These calculated values have been blurred a little, so none is exact.

The approximate HSE06 binding energy of the complex (> 0 is attractive) for (C_O–Sr_Hf)²⁻ from C_O⁰ + Sr_Hf²⁻ for a C atom occupying an O lattice site adjacent to a Sr atom occupying a Hf lattice site (C_O–Sr_Hf) in o-hafnium oxide (Pca2₁, orthorhombic) is 0.02 eV.
Method: approximate r²SCAN; property: binding energy of the complex (> 0 is attractive) for (O_F–V_Ca)¹⁺ from O_F¹⁺ + V_Ca⁰; structure: an O atom occupying a F lattice site adjacent to a vacancy on the Ca sublattice (O_F–V_Ca) in cubic calcium fluoride (remark: O_F–v_Ca(+1) can rearrange into a lower defect; the host may rearrange around O_F–v_Ca(+1); O_F–v_Ca can rearrange into a lower defect; the host may rearrange around O_F(+1); the host may rearrange around v_Ca(0)); value: about 3.04 eV.
[approximate HSE06] The binding energy of the complex (> 0 is attractive) for Fermi level at the conduction band minimum for B on Ga's site next to S on N's site in wurtzite GaN (P63mc) is about 0.93 eV.
The binding energy of the complex (> 0 is attractive) for (Al_Si–Hf_Si)³⁻ from Al_Si¹⁻ + Hf_Si²⁻ that approximate r²SCAN assigns to an Al atom occupying a Si lattice site adjacent to a Hf atom occupying a Si lattice site (Al_Si–Hf_Si) in β-silicon nitride (P6₃/m, hexagonal) (remark: some electrons of Al_Si–Hf_Si(-3) may be the host's own; some electrons of Hf_Si(-2) may be the host's own) is -0.64 eV.
The binding energy of the complex (> 0 is attractive) for (Ge_C–Cᵢ)²⁻ from Ge_C⁰ + Cᵢ²⁻ for a substitutional Ge atom adjacent to interstitial C (Ge_C–Cᵢ) in diamond (carbon) (remark: Ge_C–C_i(-2) may not be converged), according to approximate r²SCAN, is about 2.7 eV.
Next is a Sn atom occupying a Zn lattice site adjacent to a vacancy on the Zn sublattice (Sn_Zn–V_Zn) in zinc oxide (ZnO), where approximate r²SCAN puts the binding energy of the complex (> 0 is attractive) for (Sn_Zn–V_Zn)⁰ from Sn_Zn²⁺ + V_Zn²⁻ at about 2.3 eV.
The approximate r²SCAN functional places the binding energy of the complex (> 0 is attractive) for (C_Si–Cl_C)²⁺ from C_Si⁰ + Cl_C²⁺ for C on the Si site adjacent to a Cl atom occupying a C lattice site (C_Si–Cl_C) in 4H-silicon carbide (remark: C_Si–Cl_C can rearrange into a lower defect) at about 2.7 eV.
At the approximate PBE0 level, the binding energy of the complex (> 0 is attractive) for (La_Hf–Y_Hf)¹⁺ from La_Hf¹⁺ + Y_Hf⁰ for a La atom occupying a Hf lattice site adjacent to an Y atom occupying a Hf lattice site (La_Hf–Y_Hf) in hafnon (hafnium silicate) (remark: a lower state of La_Hf–Y_Hf(+1) may be missing) is about 0.04 eV.
Result for an Ag atom occupying a Zn lattice site adjacent to a vacancy on the Zn sublattice (Ag_Zn–V_Zn) in zinc oxide (ZnO), approximate HSE06 level, binding energy of the complex (> 0 is attractive) for (Ag_Zn–V_Zn)¹⁺ from Ag_Zn⁰ + V_Zn¹⁺: 0.63 eV.
The approximate HSE06 data give the binding energy of the complex (> 0 is attractive) for Fermi level in the middle of the gap for a vacancy on the Ca sublattice adjacent to the H interstitial (V_Ca–Hᵢ) in fluorite calcium fluoride as 2.04 eV.
This section concerns Mg on Sc's site next to Si on Sc's site in cubic Sc2O3 (Ia-3), whose binding energy of the complex (> 0 is attractive) for (Mg_Sc–Si_Sc)²⁻ from Mg_Sc¹⁻ + Si_Sc¹⁻ in approximate PBE0 is 0.29 eV.
